* Rb$_{2}$Ni$_{2}$PoO$_{6}$ [C2/m], (001) slab: ML-r2SCAN+U ionization energy 1.8 eV
* BaGa4O7 [Pmn21], (010) surface: ML-r2SCAN ionization energy 6.2 eV